| Compound | Space group | System | Theory | Remark | Result |
|---|---|---|---|---|---|
| Mg3FeInN4 | P21/c, #14 | neutral N monovacancy (VN), at the N-rich extreme | ML-DFT (r2SCAN) | - | formation energy 1.6 eV |
| InAs0.8125Sb0.1875/Al0.1875Ga0.8125P0.0625Sb0.9375 on InAs(001) | - | - | ML-HSE06 + spin-orbit coupling | this method failed a lab check | electron barrier from the first layer into the second 1.0 eV |
| C18H32N8O2 | P-1, #2 | O monovacancy (VO) | ML-DD-RSH-CAM | further charges may be stable | transition level above valence band (0/-1) 6.0 eV |
| amorphous 76SiO2–17La2O3–7TiO2 (mol%) | - | - | ML-DFT (r2SCAN) | a learned potential made the glass | formation energy -3.2 eV/atom |
| strontium metaniobate (SrNb2O6) | C2221, #20 | vacancy-mediated O self-diffusion, ion charge: -2, path: the easiest | ML-HSE06 on a learned potential's paths | - | migration barrier 0.9 eV |
| amorphous Ti0.45La0.36Hf0.19O1.82 | - | - | ML-DFT (r2SCAN) | a learned potential made the glass | static dielectric constant 24 |
| cubic Si(111) with an enargite Cu3AsS4(110) overlayer | - | - | ML-r2SCAN+rVV10 with HSE06 band edges | - | valence offset (film less substrate) 0.0 eV |
| BaIn2Se4 | Cccm, #66 | - | ML-r2SCAN+rVV10 | without LO-TO splitting | highest zone-center phonon 244 cm-1 |